Task: estimate the ML-r2SCAN+U result for ordered CaMg0.75Cd0.25CuF6 in P-1, #2.
Answer: estimated band gap Eg 3.27 eV

Task: estimate the ML-r2SCAN+rVV10 result for C16H15NaClN3 in P-1, #2.
Answer: estimated band gap Eg 2.75 eV

Task: estimate the ML-r²SCAN result for Cr solute in Ru at 600 K.
Answer: grain boundary segregation free energy -0.18 eV

Task: estimate the ML-DFT-LDA result for Sn2Zn3Y in Cmmm, #65.
Answer: shear elastic modulus 24.4 GPa

Q: What does ML-r²SCAN give for Ta19Pt3Zn8 in Cm?
A: The formation enthalpy is -0.20 eV per atom.

Q: What does ML-r2SCAN+rVV10 give for P-421c Pd4S(100) on P63/mmc Pm(0001) (remark: this method failed a lab check)?
A: The separation work is 4.28 J m⁻².

Task: estimate the ML-r2SCAN+rVV10 result for non-crystalline Ga16As18Se18S48 (at.%) (remark: a learned potential made the glass).
Answer: tensile modulus 20.9 GPa

Q: What does ML-r²SCAN give for Au2NiSc in I4/mmm, #139?
A: The ωp is 4.60 eV.

Task: estimate the ML-r²SCAN result for NdBiO2Br2 in P4mm.
Answer: shear elastic modulus 25.6 GPa

Q: What does ML-r²SCAN give for In6Ge2Pb3Se2S14 in P1, #1?
A: The hole effective mass mp* is 1.98 m_e.

Task: estimate the ML-r²SCAN result for Cd5Zr3YCaF27 in P-1, #2.
Answer: estimated band gap Eg 5.77 eV

Q: What does ML-r2SCAN+rVV10 with HSE06 band edges give for BaNbO3(100) (Pm-3m)/Ta2O5(100) (C2/c) (remark: this method failed a lab check)?
A: The electron barrier height is 0.37 eV.

Task: estimate the ML-r2SCAN+rVV10 with HSE06 band edges result for the DyCl3(001) (Cmcm)/BaTe(100) (Fm-3m) heterointerface (remark: 4f levels left out).
Answer: valence-band edge of DyCl3 above that of BaTe -3.89 eV

Q: What does ML-r2SCAN+rVV10 give for WSi2N4 monolayer contacted by Ta(110)?
A: The Wad (unrelaxed) is 0.34 J m⁻².

Task: estimate the ML-r²SCAN result for Co2Nb2Na in I4/mmm, #139.
Answer: B0 82 GPa

Q: What does ML-r²SCAN give for a neutral O vacancy defect in HfBaO4 in P2_1/c, #14 (μ_O at the O-rich limit)?
A: The E_f is 0.82 eV.